The numbers that follow are not calculations or measurements: all are machine-learned estimates of what the specified method would give. Some random noise has been added.

Surrogate DFT (r2SCAN) | antimony on a host lattice site where Ni2Ga3 meets Si (001) (remark: an idealized interface) | bulk-to-interface segregation energy | -0.48 eV
Q: What is the surrogate DFT (r2SCAN) minimum segregation energy (interface minus semiconductor interior, at the most favourable site) for an extra chlorine atom between lattice sites at the buried interface of Ni2Si-covered Ge (001) (remark: an idealized interface)? A: about -2.40 eV.
The predicted solute segregation energy (energy with the dopant at its preferred interface site less that with it in the semiconductor) for substitutional germanium at the Pt3Ga (relaxed from COD 1523390)/Si (001) interface (remark: an idealized interface), using surrogate DFT (r2SCAN), is about 0.19 eV.
For substitutional silicon on the Ge site where NiGa meets Ge (001) (remark: an idealized interface), the interfacial dopant segregation energy expected from surrogate DFT (r2SCAN) is about -0.52 eV.
If you need the segregation energy per dopant atom for one titanium atom in an interstitial position located at the SiGe (001)/Lu boundary (remark: an idealized interface), surrogate DFT (r2SCAN) gives -1.2 eV.
According to surrogate DFT (r2SCAN), the interfacial dopant segregation energy for an interstitial lithium atom at the interface that Si (001) forms with TaGe2 (CrSi2 type) (remark: an idealized interface) equals -0.2 eV.
Density functional theory with surrogate DFT (r2SCAN) puts the interfacial segregation energy for one germanium atom in place of a host Si atom at the Si (111) face beneath a layer of Sc2Pt (remark: an idealized interface) at about -0.26 eV.
